compound  symmetry  method  700–1350 nm absorption cross section per volume of a sphere in water in the small-particle limit [μm²/μm³]
Pd$_5$RbS  P4/mmm  ML-DFT (r2SCAN)  5.85